orthorhombic Rh2NiGe in Fmmm, no. 69 by ML-r2SCAN -> maximum ρλ over the transport axes 18.1 ×10⁻¹⁶ Ω m²
orthorhombic ScTi5Mo6 in Immm, no. 71 by ML-r2SCAN -> maximum ρλ over the transport axes 8.4 ×10⁻¹⁶ Ω m²
rhombohedral LaY2Ni9 in R-3m, no. 166 by ML-r2SCAN -> maximum ρλ over the transport axes 21.5 ×10⁻¹⁶ Ω m²
rhombohedral IrPd3As8 in R-3, no. 148 by ML-r2SCAN -> maximum ρλ over the transport axes 28.1 ×10⁻¹⁶ Ω m²
tetragonal ScAg4As2 in P42/mnm, no. 136 by ML-r2SCAN -> maximum ρλ over the transport axes 35.7 ×10⁻¹⁶ Ω m²
tetragonal La2FePdZn in P4/nmm, no. 129 by ML-r2SCAN -> maximum ρλ over the transport axes 45.6 ×10⁻¹⁶ Ω m²
orthorhombic Y6Cu5Ag in Cmmm, no. 65 by ML-r2SCAN -> maximum ρλ over the transport axes 14.8 ×10⁻¹⁶ Ω m²
monoclinic Ba4Mg4Ni2Sb4As in C2/m, no. 12 by ML-r2SCAN+rVV10 -> maximum ρλ over the transport axes 352 ×10⁻¹⁶ Ω m²
tetragonal NbTi3Ga4 in I4/mmm, no. 139 by ML-r2SCAN -> maximum ρλ over the transport axes 16.0 ×10⁻¹⁶ Ω m²
tetragonal Rh12Ag3Pt in P4/mmm, no. 123 by ML-r2SCAN -> maximum ρλ over the transport axes 10.3 ×10⁻¹⁶ Ω m²
tetragonal La2Hf2GaSb in P-4m2, no. 115 by ML-r2SCAN+rVV10 -> maximum ρλ over the transport axes 62 ×10⁻¹⁶ Ω m²
monoclinic Mn2FeMo5P7 in Pm, no. 6 by ML-r2SCAN -> maximum ρλ over the transport axes 49.8 ×10⁻¹⁶ Ω m²